Output of a DFT surrogate for possibly hypothetical materials (not first-principles results).

With ML-r2SCAN, we obtain for Na3Mg2TcO6 [C2/m] a hole effective mass of 5.9 m_e.
Calculations on La2GeWO8 [I-4] with ML-r2SCAN yield a hole effective mass of 5.4 m_e.
With ML-r2SCAN+U, we obtain for Co3PaB4O12 [C2] a hole effective mass of 6.4 m_e.
With ML-r2SCAN+rVV10, we obtain for WAgNi2TlSe4 [Pbam] a hole effective mass of 1.50 m_e.
Calculations on AgBeAlS3 [Cc] (carriers: holes) with ML-HSE06 with spin-orbit coupling where it matters, averaged at 300 K, over all directions yield an avg. m_h* at the HSE06 level of 1.23 m_e.
Calculations on CePbCs2O4 [P2/m] with ML-r2SCAN yield a hole effective mass of 0.99 m_e.
With ML-r2SCAN+rVV10, we obtain for C8H4CuN2S4 [Pnma] a hole effective mass of 6.6 m_e.
With ML-r2SCAN+rVV10, we obtain for C16H22AgRu [P-1] a hole effective mass of 16.4 m_e.